Estimated by a model fitted to DFT

Calculations on one La atom in place of a host Hf atom next to the N_i defect in monoclinic HfO2 (P21/c) with estimated HSE06 yield a binding energy in the neutral charge state of 2.55 eV.
Calculations on W atom at an interstitial site in the +4 charge state in Ga2O3 (β-phase) with estimated r2SCAN yield an activation energy for migration of 1.5 eV.
Calculations on a single Sr atom replacing Cd and the Ga-on-Cd substitution side by side in zinc-blende CdTe with ML-predicted HSE06 yield a binding energy (positive if they attract) (Ga_Cd(+1) + Sr_Cd(0) → Ga_Cd–Sr_Cd(+1)) of 0.11 eV.
With ML-predicted HSE06, we obtain for Ba substituting for Zr in the first coordination shell of the K_Zr substitutional defect in monoclinic ZrO2 (P21/c) (remark: shallow levels aren't counted) a 0/-1 charge-state transition energy above the VBM of 0.94 eV.
With surrogate r2SCAN, we obtain for the Sb_Ta–V_Ta complex in TaN (WC-type) a kinetic barrier to long-range diffusion of 3.53 eV.
Calculations on migration of interstitial sulfur in ZnSe (F-43m) (zinc-blende, charge 0) with ML-HSE06 yield a migration barrier of 0.87 eV.
Calculations on N at an interstitial site and an extra F atom between lattice sites side by side in bulk hexagonal BN with ML-HSE06 yield an energy released by the reaction F_i(-1) + N_i(0) → F_i–N_i(-1) of 1.27 eV.
With ML-estimated HSE06, we obtain for an extra Cu atom between lattice sites next to the H interstitial in diamond a neutral binding energy of 2.52 eV.
Calculations on the 1NN complex of the Cu interstitial with the Ba_In substitutional defect in bixbyite In2O3 with ML-HSE06 (remark: shallow levels aren't counted) yield a +1/0 thermodynamic level (from VBM) of 1.82 eV.
Calculations on Pd interstitial with charge +2 in LiTaO3 (rhombohedral) with ML-HSE06 yield a hopping barrier for long-range diffusion of 1.91 eV.
With ML-r2SCAN, we obtain for the interstitial Ni atom with charge +1 in garnet Y3Al5O12 a migration enthalpy of 0.5 eV.
With surrogate r2SCAN, we obtain for Co_Si + V_Si complex carrying total charge 0 in Si (diamond-cubic) a migration enthalpy of 1.17 eV.
With ML-HSE06, we obtain for Ca on the Ge site paired with Ti substituting for Ge in tetragonal GeO2 (remark: shallow levels aren't counted) a -1/-2 transition level relative to the CBM (downward) of 2.41 eV.
Calculations on diffusing Re interstitials with charge +3 in Sc2O3 (bixbyite) with ML-HSE06 yield a long-range migration barrier of 2.1 eV.
Calculations on the nearest-neighbour pair of the Y-on-Si substitution and one O atom in an interstitial position in α-quartz SiO2 with ML-estimated HSE06 (remark: shallow levels aren't counted) yield a E(0/-1) − E_VBM of 2.98 eV.
Calculations on the 1NN complex of an extra H atom between lattice sites with an interstitial N atom in rutile SnO2 with ML-estimated HSE06 (remark: shallow levels aren't counted) yield a +2/0 charge-state transition energy above the VBM of 1.39 eV.
Calculations on W(Si) diffusing via V(Si) in orthorhombic NiSi with ML-estimated r2SCAN yield a migration barrier of 1.78 eV.
Calculations on a vacant Al site beside W on the Al site in zinc-blende AlAs (F-43m) with surrogate HSE06 (remark: shallow levels aren't counted) yield a -1/-2 charge-state transition energy above the VBM of 1.5 eV.
Calculations on Sb in interstitial configuration in the +1 charge state in germanium with ML-estimated r2SCAN yield an activation energy for migration of 0.78 eV.
Calculations on diffusing P interstitials carrying total charge +3 in AlN (wurtzite) with estimated r2SCAN yield a migration barrier of 1.56 eV.
Calculations on Ga on interstitial sites [+1] in TiO2 (rutile) with ML-predicted r2SCAN yield a migration energy of 0.8 eV.
With estimated r2SCAN, we obtain for interstitial tungsten diffusion in HfSiO4 (I41/amd) (zircon-type, charge +4) an energy barrier for diffusion (excluding formation) of 1.33 eV.
Calculations on Ge on Si's site next to a vacancy of Si in 3C-SiC (F-43m) with ML-HSE06 yield a stabilization energy of the pair in Ge_Si(0) + v_Si(0) → Ge_Si–v_Si(0) of -0.03 eV.
Calculations on the Y-on-Ga substitution and Li at a site normally held by Ga side by side in wurtzite GaN (P63mc) with ML-estimated HSE06 yield a binding energy (Fermi level at mid-gap) of 0.16 eV.
Calculations on a complex of F at an O site and a Mn atom occupying an In site in crystalline InGaZnO4, with Ga and Zn ordered in rows with ML-HSE06 yield a binding energy associated with F_O(+1) + Mn_In(+1) → F_O–Mn_In(+2) of -0.31 eV.
With surrogate HSE06, we obtain for the first-neighbour pair formed by Ta at a site normally held by W and K on the W sublattice in 2H-WS2 a complex binding energy for total charge -3 of -0.64 eV.
Calculations on C_i in the 0 charge state in ZrSiO4 (I41/amd) (zircon-type) with ML-estimated r2SCAN yield a diffusion barrier of 1.58 eV.
Calculations on a pair made of a vanadium interstitial defect and a Ti substitutional on In in CuAu-I ordered In0.5Ga0.5As (P-4m2) (ordered arrangement of the alloy atoms) with ML-predicted HSE06 yield an E_bind (positive means attraction) for Ti_In^+1 + vanadium_i^+1 -> (Ti_In–vanadium_i)^+2 of -0.1 eV.
With ML-predicted r2SCAN, we obtain for In(i) [+1] in ZnO (P63mc) (wurtzite) a kinetic barrier to long-range diffusion of 0.67 eV.
With ML-HSE06, we obtain for the Mo_Ce-Sc_Ce pair in ceria (CeO2) (Fm-3m) an energy released by the reaction Mo_Ce(+2) + Sc_Ce(-1) → Mo_Ce–Sc_Ce(+1) of 0.6 eV.
With ML-HSE06, we obtain for indium at a copper site paired with a vacancy on the copper site in cuprite (Cu2O) (remark: shallow levels aren't counted) a ε(0/-1) measured down from the conduction band edge of 0.16 eV.
With estimated HSE06, we obtain for substitutional C on the O sublattice diffusing with a O vacancy carrying total charge -2 in La2O3 (P-3m1) (hexagonal) a long-range migration barrier of 2.28 eV.